Estimated by a model fitted to DFT

copper zinc germanium sulfide (110) [I4̄2m] on lithium telluride (110) [Fm3̄m] / ML-predicted r2SCAN+rVV10 / work of separation: 0.5 J/m²
Sr(001) on Y2Si2O7(111) (thortveitite structure) / ML-predicted r2SCAN+rVV10 (remark: this method failed a lab check: a work of adhesion's change between two substrates) / work of separation: 0.88 J/m²
Pm-3m TiRe(100) on P63mc CdS(11-20) / ML-predicted r2SCAN+rVV10 (remark: this method failed a lab check: work of separation) / work of separation: 2.31 J/m²
Mo₃Al₂C(110) [P4₁32] on neodymium oxyselenide (0001) [P3̄m1] / ML-predicted r2SCAN+rVV10 (remark: this method failed a lab check: work of separation) / work of separation: 1.57 J/m²
Ce(001) on YOF(0001) (rhombohedral oxyfluoride structure) / ML-predicted r2SCAN+rVV10 (remark: this method failed a lab check: a work of adhesion's change between two substrates) / work of separation: 0.77 J/m²
Ta₃Al₂C(110) [P4₁32] on titanium aluminide (101) [P4/mmm] / ML-predicted r2SCAN+rVV10 / work of separation: 3.76 J/m²
Nb₃B₄(001) [Immm] on yttrium phosphate (110) [I4₁/amd] / ML-predicted r2SCAN+rVV10 (remark: this method failed a lab check: work of separation) / work of separation: 1.48 J/m²
NdCd(100) [Pm3̄m] on magnesium germanide (111) [Fm3̄m] / ML-predicted r2SCAN+rVV10 (remark: this method failed a lab check: work of separation) / work of separation: 1.5 J/m²
Hf₃Te₂(001) [I4/mmm] on thallium(101̄0) [P6₃/mmc] / ML-predicted r2SCAN+rVV10 / work of separation: 0.51 J/m²
Fm-3m TaC(100) on Pm-3m FeNi3(100) / ML-predicted r2SCAN+rVV10 / work of separation: 3.3 J/m²
Ta₂Ni(101) [I4/mcm] on TiGa₃(101) [I4/mmm] / ML-predicted r2SCAN+rVV10 / work of separation: 4.37 J/m²
tungsten carbide (101̄1) [P6̄m2] on thorium(IV) nitride (011̄5) [R3̄m] / ML-predicted r2SCAN+rVV10 (remark: this method failed a lab check: work of separation) / work of separation: 2.67 J/m²